Surrogate-model predictions

Q: What does surrogate r2SCAN meta-GGA give for carbon-vacancy-assisted migration of carbon-site titanium in C (Fd-3m) (diamond-cubic, charge state 0)?
A: The migration barrier is 8.49 eV.

Q: What does ML-predicted r2SCAN meta-GGA give for silicon-vacancy-assisted migration of silicon-site sulfur in SiC (P6₃mc) (4H, charge state 0)?
A: The migration barrier is 5.21 eV.

Q: What does ML-predicted r2SCAN meta-GGA give for B migration by the vacancy mechanism in CaF2 (Fm-3m) (fluorite-type, on Ca's site, paired with a vacancy of Ca, charge -1)?
A: The migration barrier is 1.63 eV.

Q: What does estimated r2SCAN meta-GGA give for selenium-vacancy-assisted migration of selenium-site carbon in ZnSe (F-43m) (zinc-blende, charge state +2)?
A: The migration barrier is 1.73 eV.

Task: estimate the ML-estimated r2SCAN meta-GGA result for Mn migration by the interstitial mechanism in TiO2 (I41/amd) (anatase, charge +1).
Answer: migration barrier 0.89 eV

Task: estimate the estimated HSE06 hybrid DFT result for Iᵢ diffusion in GeO₂ (P3₁21) (α-quartz, charge state -1).
Answer: migration barrier 0.36 eV

Q: What does ML-estimated r2SCAN meta-GGA give for Cr migration by the interstitial mechanism in BAs (F-43m) (zinc-blende, charge 0)?
A: The migration barrier is 2.28 eV.

Q: What does estimated r2SCAN meta-GGA give for Mn migration by the interstitial mechanism in Al2O3 (R-3c) (corundum, charge 0)?
A: The migration barrier is 2.43 eV.

Q: What does estimated r2SCAN meta-GGA give for titanium-vacancy-assisted migration of titanium-site germanium in TiC (Fm-3m) (rock-salt)?
A: The migration barrier is 4.81 eV.

Q: What does ML-estimated r2SCAN meta-GGA give for vanadium migration by the interstitial mechanism in GaP (F-43m) (zinc-blende, charge 0)?
A: The migration barrier is 1.24 eV.

Task: estimate the ML-estimated r2SCAN meta-GGA result for Nᵢ diffusion in HfO₂ (P2₁/c) (monoclinic, charge state +3).
Answer: migration barrier 1.84 eV

Q: What does ML-r2SCAN meta-GGA give for Fᵢ diffusion in SrTiO₃ (I4/mcm) (tetragonal, charge state +1)?
A: The migration barrier is 1.68 eV.

Q: What does ML-r2SCAN meta-GGA give for Teᵢ diffusion in Y₃Al₅O₁₂ (Ia-3d) (garnet, charge state 0)?
A: The migration barrier is 0.77 eV.

Q: What does ML-predicted r2SCAN meta-GGA give for gallium-vacancy-assisted migration of gallium-site nickel in Ga₂O₃ (C2/m) (β-phase, charge state -2)?
A: The migration barrier is 2.41 eV.

Q: What does ML-estimated r2SCAN meta-GGA give for Al migration by the interstitial mechanism in ZrO2 (P42/nmc) (tetragonal, charge +1)?
A: The migration barrier is 1.78 eV.

Q: What does ML-predicted HSE06 hybrid DFT give for Cᵢ diffusion in YOF (R-3m) (rhombohedral, charge state +2)?
A: The migration barrier is 1.17 eV.

Task: estimate the ML-r2SCAN meta-GGA result for Sb migration by the interstitial mechanism in MoS2 (P63/mmc) (bulk 2H, charge +3).
Answer: migration barrier 1.43 eV

Task: estimate the surrogate r2SCAN meta-GGA result for tellurium-vacancy-assisted migration of tellurium-site carbon in ZnTe (F-43m) (zinc-blende, charge state +2).
Answer: migration barrier 1.6 eV

Task: estimate the ML-predicted r2SCAN meta-GGA result for niobium-vacancy-assisted migration of niobium-site vanadium in Nb (Im-3m) (bcc).
Answer: migration barrier 1.07 eV

Q: What does ML-predicted HSE06 hybrid DFT give for Sᵢ diffusion in GaSb (F-43m) (zinc-blende, charge state 0)?
A: The migration barrier is 0.95 eV.

Q: What does estimated r2SCAN meta-GGA give for Wᵢ diffusion in SnO (P4/nmm) (tetragonal, charge state +3)?
A: The migration barrier is 1.34 eV.

Task: estimate the estimated r2SCAN meta-GGA result for Geᵢ diffusion in MgO (Fm-3m) (rock-salt, charge state -2).
Answer: migration barrier 1.31 eV

Q: What does ML-r2SCAN meta-GGA give for Moᵢ diffusion in GaN (P6₃mc) (wurtzite, charge state +1)?
A: The migration barrier is 1.4 eV.

Task: estimate the estimated HSE06 hybrid DFT result for Cl migration by the vacancy mechanism in BeO (P63mc) (wurtzite, on O's site, paired with a vacancy of O, charge +3).
Answer: migration barrier 2.75 eV